Approximate values: calculated results with some random noise added.

For substitutional B on the Ga or In site at the In$_{0.25}$Ga$_{0.75}$As/GaAs(001) heterointerface (1.56×10¹⁴ per cm²), the approximate r2SCAN solute energy within In$_{0.25}$Ga$_{0.75}$As referenced to that within GaAs is about -0.03 eV.
For crystalline Mo3Pb on amorphous HfSiO4 with 7 O/nm² between them (remark: a learned potential made the glass), the approximate r2SCAN unrelaxed work of separation is about 1.01 J m-2.
What does approximate r2SCAN+rVV10 with HSE06 band edges give for the E$_v$(ScOBr) - E$_v$(LaOCl) of the 2D heterostructure LaOCl/ScOBr (remark: this method failed a lab check: barrier for holes)? -0.32 eV.
In the approximate HSE06 description of Sn incorporated on the In sublattice paired with Sn incorporated on the In sublattice in CuAu-I ordered In$_{0.5}$Ga$_{0.5}$As (an ordered alloy) (remark: Sn_In–Sn_In(+2) can rearrange into a lower defect), the association energy for neutral defects (energy released on pairing) is -0.28 eV.
System: N incorporated on the O sublattice paired with a Cu interstitial defect in corundum (Al$_2$O$_3$); functional: approximate HSE06; association energy for neutral defects (energy released on pairing): about 5.47 eV.
The approximate HSE06 data give the metastable (2-/3-) thermodynamic transition level below the conduction band edge for S on O's site next to a vacancy of Hf in monoclinic HfO2 (P21/c) (remark: S_O–v_Hf can rearrange into a lower defect) as about 1.7 eV.
Within the approximate r2SCAN approximation, the (1+/1-) thermodynamic transition level above the valence band edge for Ca incorporated on the Zr sublattice paired with F incorporated on the O sublattice in baddeleyite (ZrO$_2$) (remark: the host may rearrange around Ca_Zr–F_O(+1)) takes the value 0.2 eV.
Note that the approximate r2SCAN E$_{mig}$ along [1 0 1] for Sn migration by the vacancy mechanism in TiSi2 (Fddd, C54, on Ti's site, paired with a vacancy of Ti) is 3.63 eV.
The table lists the approximate r2SCAN+rVV10 with HSE06 band edges E$_v$(ZrO$_2$) - E$_v$(MoTe$_2$) for hexagonal MoTe$_2$(0001) covered by cubic ZrO$_2$(111) as about -2.7 eV.
Density functional theory with approximate r2SCAN puts the (6+/3+) thermodynamic transition level above the valence band edge for C incorporated on the O sublattice paired with interstitial Ga in monoclinic Ga$_2$O$_3$ (remark: C_O–Ga_i(+6) may not be converged) at about 0.33 eV.
Method: approximate HSE06; property: E$_{mig}$ along [0 0 1]; structure: F hopping between interstitial positions in α-quartz GeO$_2$ (q = -1); value: about 0.03 eV.
Modelling In on a lattice site paired with an O interstitial defect in c-Si with approximate HSE06, one finds that the association energy for neutral defects (energy released on pairing) is about -0.7 eV.
For the ΔE$_{seg}$ (bulk Si → interface) for Ga in place of Ge or Si at the interface of Si0.5Ge0.5 on Si(110) (1.19×10¹⁴ per cm²) (remark: the alloy is an ordered stand-in), the approximate HSE06 value is -0.3 eV.
Method: approximate r2SCAN; property: ΔE$_{seg}$ (bulk Si → interface); structure: C in place of Ge or Si at the interface of Si0.75Ge0.25 on Si(001) (0.42×10¹⁴ per cm²) (remark: the alloy is an ordered stand-in); value: -0.01 eV.
Our approximate HSE06 estimate of the bulk-to-interface segregation energy ΔE$_{seg}$ (AlAs bulk reference) for substitutional Zn on the Al or Ga site at the AlAs/GaAs(001) heterointerface (1.56×10¹⁴ per cm²) is about -0.2 eV.
What does approximate HSE06 + spin-orbit coupling give for the electron SBH shift of Sb for Si in plane 3 (site 3, with 4 Si as neighbours) at a contact of amorphous Co0.50Si0.50 on Si, sample 2? -0.71 eV.
